Rough figures, taken from calculations and perturbed at random

{"formula": "monoclinic HfO2", "sg": "P21/c", "case": "one Ba atom in place of a host Hf atom as a nearest neighbour of substitutional W on the Hf site", "xc": "approximate HSE06", "remark": "the host may rearrange around Ba_Hf(0)", "neutral complex dissociation energy [eV]": 4.45}
{"formula": "HfZrO4", "sg": "Pc", "case": "nearest-neighbor pair of a H atom at an interstitial site and a La_Hf substitution, an ordered alloy", "xc": "approximate HSE06", "binding energy of the complex formed via La_Hf(-1) + H_i(+1) → La_Hf–H_i(0) [eV]": 0.19}